Surrogate-model predictions

ML-estimated HSE06 gives Na in place of one Be atom paired with a Na atom occupying a Be site in wurtzite BeO a binding energy at E_F = the valence band's top of 0.74 eV.

ML-estimated HSE06 gives the nearest-neighbour configuration of one S atom in place of a host Si atom and the Cr interstitial in diamond cubic Si in Fd-3m a pair binding energy at total charge +1 of 1.23 eV.

surrogate r2SCAN gives sulfur hopping via vacancies in YF3 in Pnma (orthorhombic, on F's site, paired with a vacancy of F, charge -2) an activation energy for migration of 2.72 eV.

estimated HSE06 gives the +2 state of diffusing Ca interstitials in Y3Al5O12 (garnet) a migration barrier of 0.87 eV.

ML-predicted HSE06 predicts that the V_O-Cu_i complex in α-quartz SiO2 has an association energy for v_O(+2) + Cu_i(+2) → v_O–Cu_i(+4) of -2.41 eV.

ML-r2SCAN predicts that Nb_Mg bound to a nearest-neighbour Mg vacancy carrying total charge -2 in MgO in Fm-3m (rock-salt) has a long-range migration barrier of 2.87 eV.

surrogate HSE06 predicts that Y on In's site next to interstitial N in bixbyite In2O3 in Ia-3 has a binding energy (positive if they attract) (Y_In(0) + N_i(-1) → Y_In–N_i(-1)) of 0.36 eV.

ML-estimated HSE06 gives a Li interstitial beside S in place of one C atom in 3C-SiC a binding energy with pair and constituents neutral of -0.4 eV.

ML-estimated HSE06 predicts that a complex of B substituting for Zr and Hf in place of one Zr atom in monoclinic ZrO2 has a binding energy (positive if they attract) (between neutral defects) of 0 eV.

estimated HSE06 predicts that the In_Ga-Li_Ga pair in β-Ga2O3 (remark: shallow levels aren't counted) has a 0/-1 ionization level above the VBM of 1.36 eV.

ML-HSE06 gives the Ta-on-Zr substitution next to the O vacancy in Hf0.5Zr0.5O2 in hafnia's polar orthorhombic form, with Hf and Zr in alternate (001) planes a binding energy with the Fermi level at mid-gap of -0.09 eV.

estimated HSE06 gives Y substituting for Hf beside a S atom occupying an O site in monoclinic HfO2 (remark: shallow levels aren't counted) a +1/-1 ionization level above the VBM of 2.29 eV.